Surrogate-model predictions for possibly hypothetical materials (not calculations):

ML-r²SCAN+rVV10 run on melt-quenched amorphous Te-Sb-S-Ge (31 at.% Sb, 10 at.% S and 8 at.% Ge, balance Te) (remark: a learned potential made the glass) finished: elastic modulus = 21 GPa
ML-r²SCAN+rVV10 run on amorphous Si50Cu41Ca9 oxynitride with 41% N (remark: a learned potential made the glass) finished: elastic modulus = 107 GPa